Estimates for ideal, clean interfaces

With ML-estimated r2SCAN+rVV10, we obtain for Pa(101) (I4/mmm) on PtSe₂(0001) (P-3m1) a W_sep of 2.66 J/m2.

Calculations on a Ca(001) coating on C-ended W₂C(110) with ML-estimated r2SCAN+rVV10 (remark: this method has passed no lab check, and failed one on pairs that react) yield a W_sep of 2.65 J/m2.